ML-r2SCAN predicts that Ni5Ir5Pt2 (space group P-3m1, no. 164) has a plasma frequency of 5.2 eV.

ML-r2SCAN gives MgSiCu4Ga2 (space group P-43m, no. 215) a plasma frequency of 6.5 eV.

ML-r2SCAN gives Ga3Ni2Rh8W3 (space group P6_3mc, no. 186) a plasma frequency of 2.3 eV.

ML-r2SCAN gives SrLaIn4 (space group F-43m, no. 216) a plasma frequency of 4.0 eV.

ML-r2SCAN predicts that Nb4Si (space group Cmcm, no. 63) has a plasma frequency of 3.6 eV.

ML-r2SCAN gives ordered Zr3In0.5Ga1.5 (space group Immm, no. 71) a plasma frequency of 2.5 eV.

ML-r2SCAN+rVV10 gives CuSnTeSe (space group R-3m, no. 166) a plasma frequency of 2.8 eV.

ML-r2SCAN predicts that Ba5Al2 (space group Ibam, no. 72) has a plasma frequency of 0.8 eV.

ML-r2SCAN gives La2Hf4Mg9SnC3 (space group P2/m) a plasma frequency of 2.9 eV.

ML-r2SCAN predicts that NiRhIr2 (space group I-4m2, no. 119) has a plasma frequency of 5.6 eV.

ML-r2SCAN gives Ca2MnPd4Ge3 (space group P-4m2, no. 115) a plasma frequency of 3.4 eV.

ML-r2SCAN predicts that YCa2Ir9 (space group R-3m) has a plasma frequency of 3.1 eV.